Surrogate-model predictions

We ran ML-estimated r2SCAN+rVV10 on potassium hydride (100) deposited on SrN2O6(100) and found that its ideal work of separation is 0.3 J/m2. We ran ML-estimated r2SCAN+rVV10 on Y4C5(110) deposited on xenon(111) (remark: this method failed a lab check: work of separation) and found that its ideal work of separation is 0.2 J/m2. When MnIr(101) deposited on monoclinic alumina(100) is calculated with ML-estimated r2SCAN+rVV10 (remark: this method failed a lab check: work of separation), the ideal work of separation is 1 J/m2. When tungsten carbide (10-10) deposited on copper tantalum selenide (100) is calculated with ML-estimated r2SCAN+rVV10 (remark: this method failed a lab check: work of separation), the ideal work of separation is 1.1 J/m2. We ran ML-estimated r2SCAN+rVV10 on P6/mmm YB2(10-11) on R-3m BaGeF6(10-10) (remark: this method failed a lab check: work of separation) and found that its ideal work of separation is 0.9 J/m2. We ran ML-estimated r2SCAN+rVV10 on P-31m InSiTe3(0001) on R-3m Ge4As2Te7(0001) and found that its ideal work of separation is 0.4 J/m2. When Pna21 MgGeN2(010) on P3121 GeO2(10-10) is calculated with ML-estimated r2SCAN+rVV10, the ideal work of separation is 2.9 J/m2. When V6Si5(010) deposited on molybdenum diphosphide (010) is calculated with ML-estimated r2SCAN+rVV10, the ideal work of separation is 2.6 J/m2. When cuprous oxide (111) deposited on Ca2Pt3O8(0001) is calculated with ML-estimated r2SCAN+rVV10, the ideal work of separation is 1.4 J/m2. We ran ML-estimated r2SCAN+rVV10 on technetium(0001) deposited on thorium disulfide (100) (remark: this method failed a lab check: work of separation) and found that its ideal work of separation is 2 J/m2. We ran ML-estimated r2SCAN+rVV10 on Pnma PtSi(101) on Fm-3m Ca(111) and found that its ideal work of separation is 2.7 J/m2. We ran ML-estimated r2SCAN+rVV10 on R-3m KPrTe2(10-14) on F-43m InSb(110) and found that its ideal work of separation is 0.4 J/m2. When Fm-3m Ac(100) on P-3m1 CaMg2As2(10-11) is calculated with ML-estimated r2SCAN+rVV10 (remark: this method failed a lab check: work of separation), the ideal work of separation is 1.1 J/m2. We ran ML-estimated r2SCAN+rVV10 on silver(001) on Sc-ended scandium diboride (11−21) (remark: this method has passed no lab check, and failed one on pairs that react) and found that its ideal work of separation is 1.8 J/m2. When Y2BiO2(101) deposited on aluminum fluoride (11-20) is calculated with ML-estimated r2SCAN+rVV10 (remark: this method failed a lab check: work of separation), the ideal work of separation is 0.9 J/m2. When ruthenium diboride (001) deposited on BaAg2(011) is calculated with ML-estimated r2SCAN+rVV10, the ideal work of separation is 2.2 J/m2. When Pnma Fe3C(110) on P4/mmm MnPt(101) is calculated with ML-estimated r2SCAN+rVV10, the ideal work of separation is 3.6 J/m2. We ran ML-estimated r2SCAN+rVV10 on lanthanum tristannide (100) deposited on zinc silicon nitride (100) (remark: this method failed a lab check: work of separation) and found that its ideal work of separation is 2.1 J/m2. We ran ML-estimated r2SCAN+rVV10 on rhodium(111) deposited on ditellurium pentoxide (001) (remark: this method failed a lab check: work of separation) and found that its ideal work of separation is 1.4 J/m2. When NbGa3(001) deposited on BaMg2P2(10-11) is calculated with ML-estimated r2SCAN+rVV10 (remark: this method failed a lab check: work of separation), the ideal work of separation is 1.1 J/m2. When Ti3Se4(10-10) deposited on Ti9Se2(010) is calculated with ML-estimated r2SCAN+rVV10, the ideal work of separation is 1.6 J/m2. We ran ML-estimated r2SCAN+rVV10 on P-62m TaN(10-10) on C2/m Sc2Si2O7(110) (remark: this method failed a lab check: work of separation) and found that its ideal work of separation is 2.5 J/m2. We ran ML-estimated r2SCAN+rVV10 on scandium monogermanide (001) deposited on platinum manganese (001) and found that its ideal work of separation is 3 J/m2. We ran ML-estimated r2SCAN+rVV10 on IrGe(001) deposited on Cu3Sn(001) and found that its ideal work of separation is 2.4 J/m2.